ML-r2SCAN+rVV10 with HSE06 band edges predicts that potassium magnesium fluoride (100) on magnesium sulfide (100) has a valence-band edge of the film above that of the substrate of -4.76 eV.

ML-r2SCAN+rVV10 with HSE06 band edges gives potassium iodide (100) on silicon(100), fit 4 a valence-band edge of the film above that of the substrate of -2.36 eV.

ML-r2SCAN+rVV10 with HSE06 band edges gives magnesium cyanamide (01-12) on silicon carbide (110) [F-43m] a valence-band edge of the film above that of the substrate of -1.41 eV.

ML-r2SCAN+rVV10 with HSE06 band edges gives Ag2BaSnS4(001) on monoclinic gallium oxide (100) a valence-band edge of the film above that of the substrate of 2.81 eV.

ML-r2SCAN+rVV10 with HSE06 band edges predicts that monoclinic HZO(001) [ferroelectric hafnia (100)] on cesium hexachloroplumbate(IV) (100) has a valence-band edge of the film above that of the substrate of -0.40 eV.

ML-r2SCAN+rVV10 with HSE06 band edges gives tin disulfide (0001) on lead chloride (100) a valence-band edge of the film above that of the substrate of 0.96 eV.

ML-r2SCAN+rVV10 with HSE06 band edges predicts that strontium orthovanadate (0001) on molybdenum diselenide (0001), fit 2 has a valence-band edge of the film above that of the substrate of -0.48 eV.

ML-r2SCAN+rVV10 with HSE06 band edges predicts that cesium oxide (10-14) on cubic hafnium oxide (110) has a valence-band edge of the film above that of the substrate of 1.04 eV.

ML-r2SCAN+rVV10 with HSE06 band edges predicts that TcP3(100) on RbHgF3(100) has a valence-band edge of the film above that of the substrate of 1.31 eV.

ML-r2SCAN+rVV10 with HSE06 band edges gives I41/a CaMoO4(101) on P-3m1 BaMg2Sb2(0001) a valence-band edge of the film above that of the substrate of -4.39 eV.

ML-r2SCAN+rVV10 with HSE06 band edges predicts that P63/mmc K3P(0001) on Pnma YF3(010) has a valence-band edge of the film above that of the substrate of 7.04 eV.

ML-r2SCAN+rVV10 with HSE06 band edges predicts that Al5C3N(0001) on Ca4P2O(001) has a valence-band edge of the film above that of the substrate of -0.44 eV.

ML-r2SCAN+rVV10 with HSE06 band edges gives tricalcium tungstate (001) on AlInN2(100) [wurtzite (11-20)] a valence-band edge of the film above that of the substrate of -2.10 eV.

ML-r2SCAN+rVV10 with HSE06 band edges predicts that scandium oxide (110) on titanium dioxide (110) [P42/mnm] has a valence-band edge of the film above that of the substrate of -0.35 eV.

ML-r2SCAN+rVV10 with HSE06 band edges predicts that lithium iodide (100) on nickel phosphorus trisulfide (001) has a valence-band edge of the film above that of the substrate of 0.59 eV.

ML-r2SCAN+rVV10 with HSE06 band edges predicts that cesium fluoride (100) on nickel selenide (100) [Fm-3m] has a valence-band edge of the film above that of the substrate of -2.13 eV.

ML-r2SCAN+rVV10 with HSE06 band edges predicts that Pbcn MgTe2O5(001) on I-4 ZnAl2Te4(100) has a valence-band edge of the film above that of the substrate of 0.91 eV.

ML-r2SCAN+rVV10 with HSE06 band edges gives P63mc InN(11-20) on Fm-3m Rb2Se(110), fit 2 a valence-band edge of the film above that of the substrate of 0.07 eV.

ML-r2SCAN+rVV10 with HSE06 band edges gives magnesium germanide (110) on beryllium sulfide (110) a valence-band edge of the film above that of the substrate of 2.65 eV.

ML-r2SCAN+rVV10 with HSE06 band edges gives P-4m2 Ga2AsP(112) [zincblende (110)] on Pm-3m TlCl(110) a valence-band edge of the film above that of the substrate of 1.80 eV.

ML-r2SCAN+rVV10 with HSE06 band edges gives cadmium fluoride (111) on zinc oxide (10-10) a valence-band edge of the film above that of the substrate of -2.39 eV.

ML-r2SCAN+rVV10 with HSE06 band edges gives lithium fluoride (100) on Cu2HgGeS4(001) a valence-band edge of the film above that of the substrate of -4.52 eV.

ML-r2SCAN+rVV10 with HSE06 band edges gives C2/c CaAl4O7(100) on C2/c ZrMo2O8(001) a valence-band edge of the film above that of the substrate of 0.91 eV.

ML-r2SCAN+rVV10 with HSE06 band edges gives cubic zinc sulfide (110) on copper niobium selenide (110) a valence-band edge of the film above that of the substrate of -1.12 eV.

ML-r2SCAN+rVV10 with HSE06 band edges predicts that tungsten trioxide (001) on germanium(110), fit 2 has a valence-band edge of the film above that of the substrate of -2.45 eV.

ML-r2SCAN+rVV10 with HSE06 band edges predicts that Pnnm FeSe2(010) on F-43m SiC(100), fit 2 has a valence-band edge of the film above that of the substrate of 1.21 eV.

ML-r2SCAN+rVV10 with HSE06 band edges predicts that magnesium bromide (0001) on Ca4Bi2O(001) has a valence-band edge of the film above that of the substrate of -4.73 eV.

ML-r2SCAN+rVV10 with HSE06 band edges gives potassium tantalate (100) on lithium bromide (100) a valence-band edge of the film above that of the substrate of -0.48 eV.

ML-r2SCAN+rVV10 with HSE06 band edges gives ruthenium diselenide (100) on rubidium iodide (100) a valence-band edge of the film above that of the substrate of 1.35 eV.

ML-r2SCAN+rVV10 with HSE06 band edges predicts that La2GeI2(0001) on tin selenide (010) [Cmcm] has a valence-band edge of the film above that of the substrate of -0.67 eV.

ML-r2SCAN+rVV10 with HSE06 band edges gives P42/mnm MnF2(100) on P42/mnm TiO2(100) a valence-band edge of the film above that of the substrate of 0.37 eV.

ML-r2SCAN+rVV10 with HSE06 band edges gives P63/mmc LiO(10-12) on Pbcm CaNb2O4(100), fit 2 a valence-band edge of the film above that of the substrate of -2.34 eV.